Formula	Theory	Remark	Result
SrSnO3/LaAl0.25Sc0.75O3 on SrTiO3(001)	an ML model of a dielectric-dependent hybrid + SOC	this method failed a lab check	CBM of LaAl0.25Sc0.75O3 relative to SrSnO3 2.41 eV
interface of KTaO3 with LaGa0.5Sc0.5O3, coherently strained to (001)-oriented SrTiO3	an ML model of a dielectric-dependent hybrid + SOC	this method failed a lab check	CBM of LaGa0.5Sc0.5O3 relative to KTaO3 3.04 eV
interface of CaTi0.5Ge0.5O3 with AgSbO3, coherently strained to (001)-oriented NaTaO3	an ML model of a dielectric-dependent hybrid + SOC	this method failed a lab check	CBM of AgSbO3 relative to CaTi0.5Ge0.5O3 -3.10 eV
interface of PbHf0.25Sn0.75O3 with KTa0.75Nb0.25O3, coherently strained to (001)-oriented K0.5Ag0.5Ta0.75Sb0.25O3	an ML model of a dielectric-dependent hybrid + SOC	this method failed a lab check	CBM of KTa0.75Nb0.25O3 relative to PbHf0.25Sn0.75O3 -0.57 eV
interface of β-AlIn0.5Ga0.5O3 with β-Al0.5In0.25Ga1.25O3, coherently strained to (−201)-oriented β-Ga2O3	an ML model of a dielectric-dependent hybrid + SOC	this method failed a lab check	CBM of β-Al0.5In0.25Ga1.25O3 relative to β-AlIn0.5Ga0.5O3 -0.03 eV
PbZr0.5Ge0.5O3/LaScO3 on SrTiO3(001)	an ML model of a dielectric-dependent hybrid + SOC	this method failed a lab check	CBM of LaScO3 relative to PbZr0.5Ge0.5O3 2.31 eV
interface of Sr0.5Ca0.5TiO3 with CaZr0.5Ti0.5O3, coherently strained to (001)-oriented SrTiO3	an ML model of a dielectric-dependent hybrid + SOC	this method failed a lab check	CBM of CaZr0.5Ti0.5O3 relative to Sr0.5Ca0.5TiO3 0.75 eV
interface of β-Ga2O3 with β-Al1.5Ga0.5O3, coherently strained to (−201)-oriented β-Al0.5In0.25Ga1.25O3	an ML model of a dielectric-dependent hybrid + SOC	this method failed a lab check	CBM of β-Al1.5Ga0.5O3 relative to β-Ga2O3 1.18 eV
interface of La0.5Y0.5GaO3 with Ba0.5Pb0.5TiO3, coherently strained to (001)-oriented SrZr0.75Sn0.25O3	an ML model of a dielectric-dependent hybrid + SOC	this method failed a lab check	CBM of Ba0.5Pb0.5TiO3 relative to La0.5Y0.5GaO3 -1.98 eV
interface of PbZr0.5Hf0.5O3 with CaHf0.75Ge0.25O3, coherently strained to (001)-oriented KTa0.75Nb0.25O3	an ML model of a dielectric-dependent hybrid + SOC	this method failed a lab check	CBM of CaHf0.75Ge0.25O3 relative to PbZr0.5Hf0.5O3 2.36 eV
interface of La0.5Y0.5GaO3 with NaNbO3, coherently strained to (001)-oriented SrTiO3	an ML model of a dielectric-dependent hybrid + SOC	this method failed a lab check	CBM of NaNbO3 relative to La0.5Y0.5GaO3 -2.48 eV
interface of AgNbO3 with LaYO3, coherently strained to (001)-oriented LaScO3	an ML model of a dielectric-dependent hybrid + SOC	this method failed a lab check	CBM of LaYO3 relative to AgNbO3 3.80 eV
interface of β-Al0.75In0.25GaO3 with β-Al0.5Ga1.5O3, coherently strained to (010)-oriented β-AlIn0.5Ga0.5O3	an ML model of a dielectric-dependent hybrid + SOC	this method failed a lab check	CBM of β-Al0.5Ga1.5O3 relative to β-Al0.75In0.25GaO3 -0.06 eV
interface of Ba0.5Sr0.5Zr0.75Hf0.25O3 with LaYO3, coherently strained to (001)-oriented Ba0.5Pb0.5Zr0.25Sn0.75O3	an ML model of a dielectric-dependent hybrid + SOC	this method failed a lab check	CBM of LaYO3 relative to Ba0.5Sr0.5Zr0.75Hf0.25O3 1.65 eV
interface of YInO3 with Ba0.5Sr0.5Hf0.25Sn0.75O3, coherently strained to (001)-oriented Ba0.5Pb0.5TiO3	an ML model of a dielectric-dependent hybrid + SOC	this method failed a lab check	CBM of Ba0.5Sr0.5Hf0.25Sn0.75O3 relative to YInO3 -0.44 eV
interface of Ba0.5Sr0.5Zr0.5Ti0.5O3 with Ba0.5Pb0.5TiO3, coherently strained to (001)-oriented KNbO3	an ML model of a dielectric-dependent hybrid + SOC	this method failed a lab check	CBM of Ba0.5Pb0.5TiO3 relative to Ba0.5Sr0.5Zr0.5Ti0.5O3 -0.74 eV
interface of LaYO3 with SrHfO3, coherently strained to (001)-oriented Ba0.5Pb0.5TiO3	an ML model of a dielectric-dependent hybrid + SOC	this method failed a lab check	CBM of SrHfO3 relative to LaYO3 -1.04 eV
interface of BaTiO3 with Ba0.5Sr0.5Hf0.25Ti0.75O3, coherently strained to (001)-oriented Ba0.5Sr0.5Sn0.5Ge0.5O3	an ML model of a dielectric-dependent hybrid + SOC	this method failed a lab check	CBM of Ba0.5Sr0.5Hf0.25Ti0.75O3 relative to BaTiO3 0.10 eV
Sr0.5Ca0.5SnO3/Sr0.5Pb0.5TiO3 on SrHf0.5Sn0.5O3(001)	an ML model of a dielectric-dependent hybrid + SOC	this method failed a lab check	CBM of Sr0.5Pb0.5TiO3 relative to Sr0.5Ca0.5SnO3 -0.16 eV
interface of Ba0.5Sr0.5ZrO3 with BaSnO3, coherently strained to (001)-oriented La0.5Y0.5Sc0.75Lu0.25O3	an ML model of a dielectric-dependent hybrid + SOC	this method failed a lab check	CBM of BaSnO3 relative to Ba0.5Sr0.5ZrO3 -2.26 eV
β-Al0.75Ga1.25O3/β-AlGaO3 on β-Al0.25Ga1.75O3(010)	an ML model of a dielectric-dependent hybrid + SOC	this method failed a lab check	CBM of β-AlGaO3 relative to β-Al0.75Ga1.25O3 0.31 eV
interface of KTaO3 with Ba0.5Pb0.5Zr0.5Ge0.5O3, coherently strained to (001)-oriented SrTiO3	an ML model of a dielectric-dependent hybrid + SOC	this method failed a lab check	CBM of Ba0.5Pb0.5Zr0.5Ge0.5O3 relative to KTaO3 1.30 eV
β-Al1.5Ga0.5O3/β-AlIn0.25Ga0.75O3 on β-Ga2O3(010)	an ML model of a dielectric-dependent hybrid + SOC	this method failed a lab check	CBM of β-AlIn0.25Ga0.75O3 relative to β-Al1.5Ga0.5O3 -0.85 eV
interface of β-ScYO3 with β-Al0.5Ga1.5O3, coherently strained to (−201)-oriented β-Ga2O3	an ML model of a dielectric-dependent hybrid + SOC	this method failed a lab check	CBM of β-Al0.5Ga1.5O3 relative to β-ScYO3 -1.66 eV